ML-estimated Vickers hardness H_V (Cr5SeS14): 1.4 GPa
"Mn2Ba3O7","ML-estimated energy gap","2.11 electronvolts"
Yes — the room-temperature ML-estimated volume per atom of AlCo0.92Fe0.08 is 11.66 Å³.
Key facts about KAsH3ClO3
• ML-estimated atomic volume Ω: 14.5 Å³